Estimated by a model fitted to DFT

## LaNi2 (100) [Fd-3m] on a NbAs (103) [I41md] substrate
ML-estimated r2SCAN+rVV10 results
separation work: 2.51 J/m2

## Pm-3m Sc3InN(110) on P-3m1 Co2AlSi2(01-11)
ML-estimated r2SCAN+rVV10 results
separation work: 2.35 J/m2

## KBr (100) [Fm-3m] on a GeSe (100) [Pnma] substrate
ML-estimated r2SCAN+rVV10 results
separation work: 0.28 J/m2

## NdTe (100) [Fm-3m] on an YPtSb (110) [F-43m] substrate
ML-estimated r2SCAN+rVV10 results
remark: this method failed a lab check: work of separation
separation work: 1.34 J/m2